Surrogate-model predictions (not calculations)

tetragonal Ba₂Cu₃NiSn₄ (space group P4̄m2, No. 115) was studied in ML-r²SCAN, where its width of hyperbolic range equals 0.00 eV.